Estimated by a model fitted to DFT

formula & theory & remark & work of separation [J/m²] \\
\hline
AlN(0001)B covered by Ti$_3$AlC$_2$(0001) & ML-estimated r²SCAN+rVV10 & this method failed a lab check: work of separation & 4.7 \\
NiSi$_3$P$_4$(102) covered by TbMg(110) & ML-estimated r²SCAN+rVV10 & this method failed a lab check: work of separation & 2.48 \\
CaIn$_2$P$_2$(0001) covered by HfH$_2$(101) & ML-estimated r²SCAN+rVV10 & this method failed a lab check: work of separation & 1.63 \\
interface between Zr(0001) and rock salt-structured KCl(110) & ML-estimated r²SCAN+rVV10 & this method failed a lab check: a work of adhesion's change between two substrates & 0.86 \\
CuAlSe$_2$(101) covered by NaCl(110) & ML-estimated r²SCAN+rVV10 & - & 0.44 \\
P6/mmm TaB2(0001) on I4/mmm Pt2Si(112) & ML-estimated r²SCAN+rVV10 & - & 4.54 \\
Li$_2$CeP$_2$(0001) covered by cubic La(100) & ML-estimated r²SCAN+rVV10 & this method failed a lab check: work of separation & 1.74 \\
P-421c Pd4Se(001) on P4/nmm WO3(001) & ML-estimated r²SCAN+rVV10 & this method failed a lab check: work of separation & 0.91 \\
PdSb$_2$(100) covered by LaSe(100) & ML-estimated r²SCAN+rVV10 & - & 1.55 \\
Fm-3m Co2FeAl(100) on P6/mmm ThNi2(10-11) & ML-estimated r²SCAN+rVV10 & - & 3.85 \\
ferroelectric orthorhombic HfO$_2$(110) covered by Ti$_3$AlN(110) & ML-estimated r²SCAN+rVV10 & this method failed a lab check: work of separation & 2.91 \\
LaSeF(10-10) covered by Sn(110) & ML-estimated r²SCAN+rVV10 & this method failed a lab check: work of separation & 0.47 \\